{"compound": "(10-12)-oriented trigonal Ga2ScN3 surface", "space_group": "P-3m1, #164", "system": "from the bulk band edges", "method": "ML-HSE06 hybrid DFT", "conduction band minimum below the vacuum level [eV]": 2.18}
{"compound": "Ca2GeO4", "space_group": "P21/c", "system": "(010) surface, from the bulk band edges", "method": "ML-HSE06 hybrid DFT", "conduction band minimum below the vacuum level [eV]": 1.30}
{"compound": "(01-12)-oriented rhombohedral ordered Li0.5K0.5F surface", "space_group": "R-3m, #166", "system": "from the bulk band edges", "method": "ML-r2SCAN meta-GGA", "conduction band minimum below the vacuum level [eV]": -0.90}
{"compound": "Ca2ScAlSe5", "space_group": "Cmc21", "system": "(010) surface, from the bulk band edges", "method": "ML-r2SCAN+rVV10", "conduction band minimum below the vacuum level [eV]": 4.47}
{"compound": "BiScS3", "space_group": "P-3m1", "system": "(01-13) surface, from the bulk band edges", "method": "ML-r2SCAN+rVV10", "conduction band minimum below the vacuum level [eV]": 4.32}
{"compound": "Li6La3In2GaH24Ir4", "space_group": "P-3", "system": "(20-21) surface, from the bulk band edges", "method": "ML-HSE06 hybrid DFT", "conduction band minimum below the vacuum level [eV]": 2.09}
{"compound": "Sc2Te2O5(TeO3)2", "space_group": "P21/c", "system": "(001) surface, from the bulk band edges", "method": "ML-r2SCAN meta-GGA", "conduction band minimum below the vacuum level [eV]": 2.20}
{"compound": "K2CaSiTe4", "space_group": "I-42m", "system": "(211) surface, from the bulk band edges", "method": "ML-r2SCAN+rVV10", "conduction band minimum below the vacuum level [eV]": 3.08}
{"compound": "Ba4Sr8SiSn2O18", "space_group": "C2/m", "system": "(11-1) surface, from the bulk band edges", "method": "ML-r2SCAN meta-GGA", "conduction band minimum below the vacuum level [eV]": 0.22}
{"compound": "(01-1)-oriented triclinic FrGdMo2O8 surface", "space_group": "P-1, #2", "system": "from the bulk band edges", "method": "ML-r2SCAN meta-GGA", "conduction band minimum below the vacuum level [eV]": 3.45}
{"compound": "(121)-oriented triclinic Ni3SnO5 surface", "space_group": "P-1, #2", "system": "from the bulk band edges", "method": "ML-r2SCAN+U", "conduction band minimum below the vacuum level [eV]": 3.93}
{"compound": "(10-14)-oriented rhombohedral Pb3Y(BO3)3 surface", "space_group": "R-3, #148", "system": "from the bulk band edges", "method": "ML-HSE06 hybrid DFT", "conduction band minimum below the vacuum level [eV]": 1.65}
{"compound": "KMgBe2Te7", "space_group": "Cmcm", "system": "(130) surface, from the bulk band edges", "method": "ML-HSE06 hybrid DFT", "conduction band minimum below the vacuum level [eV]": 3.77}
{"compound": "(100)-oriented orthorhombic SSi4 surface", "space_group": "Pnma, #62", "system": "from the bulk band edges", "method": "ML-r2SCAN meta-GGA", "conduction band minimum below the vacuum level [eV]": 4.44}
{"compound": "(010)-oriented orthorhombic CaMgCdSb2 surface", "space_group": "Pmc21, #26", "system": "from the bulk band edges", "method": "ML-r2SCAN meta-GGA", "conduction band minimum below the vacuum level [eV]": 3.08}
{"compound": "(100)-oriented orthorhombic HPO3 surface", "space_group": "P212121, #19", "system": "from the bulk band edges", "method": "ML-HSE06 hybrid DFT", "conduction band minimum below the vacuum level [eV]": 2.07}
{"compound": "(010)-oriented monoclinic Sr2(PO4)I surface", "space_group": "P21/c, #14", "system": "from the bulk band edges", "method": "ML-r2SCAN meta-GGA", "conduction band minimum below the vacuum level [eV]": 1.23}
{"compound": "(001)-oriented tetragonal Sr3HfO5 surface", "space_group": "I4/mcm, #140", "system": "from the bulk band edges", "method": "ML-r2SCAN meta-GGA", "conduction band minimum below the vacuum level [eV]": -0.17}
{"compound": "(001)-oriented monoclinic Gd4Ti3O12 surface", "space_group": "P21/c, #14", "system": "from the bulk band edges", "method": "ML-HSE06 hybrid DFT", "conduction band minimum below the vacuum level [eV]": 2.30}
{"compound": "(110)-oriented orthorhombic AgAlS2 surface", "space_group": "Pna21, #33", "system": "from the bulk band edges", "method": "ML-HSE06 hybrid DFT", "conduction band minimum below the vacuum level [eV]": 3.76}
{"compound": "(100)-oriented monoclinic Cu2YSiTeS3 surface", "space_group": "Cm, #8", "system": "from the bulk band edges", "method": "ML-HSE06 hybrid DFT", "conduction band minimum below the vacuum level [eV]": 3.70}
{"compound": "Zn5Re2N8", "space_group": "P-4", "system": "(100) surface, from the bulk band edges", "method": "ML-HSE06 hybrid DFT", "conduction band minimum below the vacuum level [eV]": 3.71}
{"compound": "(110)-oriented tetragonal RaCuSi2O6 surface", "space_group": "I4/mmm, #139", "system": "from the bulk band edges", "method": "ML-HSE06 hybrid DFT", "conduction band minimum below the vacuum level [eV]": 3.31}
{"compound": "Rb2BaPbBr6", "space_group": "P21/c", "system": "(10-2) surface, from the bulk band edges", "method": "ML-r2SCAN+rVV10", "conduction band minimum below the vacuum level [eV]": 2.25}
{"compound": "(001)-oriented monoclinic Ag2ZnSiTe2Se2 surface", "space_group": "C2, #5", "system": "from the bulk band edges", "method": "ML-HSE06 hybrid DFT", "conduction band minimum below the vacuum level [eV]": 3.98}
{"compound": "(11-21)-oriented hexagonal NaMgPO4 surface", "space_group": "P63, #173", "system": "from the bulk band edges", "method": "ML-r2SCAN meta-GGA", "conduction band minimum below the vacuum level [eV]": 1.46}
{"compound": "(11-20)-oriented rhombohedral AlFeO3 surface", "space_group": "R-3c, #167", "system": "from the bulk band edges", "method": "ML-HSE06 hybrid DFT", "conduction band minimum below the vacuum level [eV]": 4.29}
{"compound": "(1-10)-oriented triclinic Co2AgSbPbS5 surface", "space_group": "P-1, #2", "system": "from the bulk band edges", "method": "ML-r2SCAN meta-GGA", "conduction band minimum below the vacuum level [eV]": 4.36}
{"compound": "UOF4", "space_group": "R3m", "system": "(11-20) surface, from the bulk band edges", "method": "ML-HSE06 hybrid DFT", "conduction band minimum below the vacuum level [eV]": 6.55}
{"compound": "Ag2AsPSe4", "space_group": "P1", "system": "(1-10) surface, from the bulk band edges", "method": "ML-HSE06 hybrid DFT", "conduction band minimum below the vacuum level [eV]": 3.85}
{"compound": "(110)-oriented tetragonal LaMgTaO5 surface", "space_group": "P4/nmm, #129", "system": "from the bulk band edges", "method": "ML-r2SCAN meta-GGA", "conduction band minimum below the vacuum level [eV]": 2.20}
{"compound": "MgMn2F6", "space_group": "P42/mnm", "system": "(110) surface, from the bulk band edges", "method": "ML-r2SCAN+U", "conduction band minimum below the vacuum level [eV]": 3.15}